an In₀.₅Al₀.₅Sb/CdTe heterostructure, coherently strained to (110)-oriented InSb was studied in ML-HSE06 + SOC (remark: this method failed a lab check), where its valence band discontinuity ΔEv (positive if higher in the first layer) equals 0.61 eV. Within ML-r2SCAN, Re3Be on amorphous HfO2 (remark: a learned potential made the glass; this method failed a lab check) is found to have a gate electrode EWF of 3.96 eV. orthorhombic SrYGaO₄ (Cmcm, #63) was studied in ML-r2SCAN, where its electronic part of the relative permittivity at the r²SCAN level equals 3.81. Si₀.₄₆Zr₀.₂₂Ta₀.₁₉Sr₀.₁₃O₁.₉₆ glass was studied in ML-r2SCAN (remark: a learned potential made the glass), where its static k value equals 10.1. Within ML-r2SCAN, the orthorhombic Mg₂CdO₃(010) surface (Fdd2, #43) (from the bulk band edges) is found to have an ionisation energy of 5.93 eV. triclinic Be₃GeTe₅ (P1, #1) was studied in ML-r2SCAN+rVV10, where its hole effective mass mh* equals 0.41 mₑ. SrBi₂Ta₂O₉(100) grown on TbMg(110) was studied in ML-r2SCAN+rVV10 (remark: this method failed a lab check), where its work of separation per unit area equals 4.14 J/m^2. tetragonal ScIrH₃ (P4/mbm, #127) was studied in ML-r2SCAN, where its bulk modulus K equals 146 GPa. Within ML-r2SCAN, the trigonal LiBa₂AsO(101̄0) surface (P31m, #157) (from the bulk band edges) is found to have an ionisation energy of 2.46 eV. Within ML-r2SCAN+rVV10 with HSE06 band edges, CoAl(110) bonded to LaGaO₃(010) is found to have a ΦBn of 2.45 eV. Within ML-r2SCAN, rhombohedral Sr₇PbIn₂O₁₂ (R32, #155) is found to have a hole effective mass mh* of 4.5 mₑ. Within ML-r2SCAN, trigonal Sr₂Ni₂Hf (P3̄m1, #164) is found to have a formation energy from the elements of -0.11 eV/atom. monoclinic Na₂ZrO₃ (sodium zirconate) (C2/c, #15) (at 300 K) was studied in ML-r2SCAN, where its lattice thermal conductivity without isotope scattering equals 4.9 W/(m·K). Within ML-r2SCAN+rVV10, the orthorhombic Ta₃AlB₄(112) surface (Pmmm, #47) is found to have a WF of 4.54 eV. Within ML-r2SCAN and r2SCAN+rVV10, monoclinic CH₄LiN₃ (lithium guanidinate) (P2₁/c, #14) is found to have a total (electronic + ionic) dielectric constant of 4.88. Fm-3m Mg2Sn(111) on R3m ZrCl2(0001) was studied in ML-r2SCAN+rVV10 (remark: this method failed a lab check), where its work of separation per unit area equals 0.33 J/m^2. Within ML-r2SCAN, rhombohedral CaAl₃ (R3̄m, #166) is found to have an estimated energy band gap of 0.00 eV. the tetragonal ordered As₀.₅P₀.₅Pt(101) surface (P4/mmm, #123) was studied in ML-r2SCAN, where its WF equals 4.97 eV. Within ML-r2SCAN+U, tetragonal UPaIn₂Fe₂Co₂O₁₄ (I4̄m2, #119) (remark: without LO-TO splitting) is found to have an ω_max(Γ) of 746 cm-1. A neutral O vacancy in Na3Bi4O12 (Im-3) (O-rich) was studied in ML-r2SCAN, where its defect formation enthalpy ΔHf equals 0.01 eV. orthorhombic POF₃ (phosphoryl fluoride) (Ama2, #40) was studied in ML-r2SCAN and r2SCAN+rVV10, where its total (electronic + ionic) dielectric constant equals 3.62. Within ML-r2SCAN+rVV10, Ti₀.₄₃Hf₀.₄Al₀.₁₇O₁.₉₂ glass (remark: a learned potential made the glass) is found to have a Young's modulus (Y) of 139 GPa. tetragonal Pd₅SrSn (P4/mmm, #123) was studied in ML-r2SCAN, where its intrinsic resistivity at 300 K equals 8.6 μΩ-cm. Within ML-r2SCAN, the triclinic ZrTiGe₃Pd₃O₁₆(011̄) surface (P1̄, #2) is found to have a surface formation energy of 1.22 J/m^2. Within ML-r2SCAN+rVV10 with HSE06 band edges, Sr₃Ti₂O₇(001) grown on Ca₂Pt₃O₈(0001) is found to have a valence band discontinuity ΔEv (positive if higher in the film) of -0.26 eV. Within ML-r2SCAN, triclinic La₂V₂N₅ (P1, #1) is found to have a high-frequency dielectric constant of 11.4. Within ML-r2SCAN, orthorhombic SrZrSeO₆ (Pccm, #49) is found to have a high-frequency dielectric constant of 3.59. hexagonal Ca₃Y₃Sc₄Ag₂Sb₆ (P6̄2m, #189) was studied in ML-r2SCAN, where its formation energy from the elements equals -0.94 eV/atom. Within ML-HSE06 + SOC, an In₀.₆₂₅Al₀.₂₅Ga₀.₁₂₅As₀.₄₃₇₅Sb₀.₅₆₂₅/In₀.₂₅Al₀.₇₅As heterostructure, coherently strained to (110)-oriented InAs (remark: this method failed a lab check) is found to have a valence band discontinuity ΔEv (positive if higher in the first layer) of 0.54 eV. Ca on Sc's site in Sc6TeO12 (R-3) (in the growth that favours it most) was studied in ML-r2SCAN with HSE06 band edges (remark: further charges may be stable), where its formation energy (EF = Eg/2) equals 0.42 eV. monoclinic Sr₃NiAg (C2/m, #12) was studied in ML-r2SCAN, where its orientation-averaged linear expansion coefficient α(300 K) equals 18.4 ×10⁻⁶ K⁻¹. Within ML-r2SCAN, Hf6TiV4Fe6Si12 (P6/mmm) is found to have a modulus of rigidity of 116 GPa.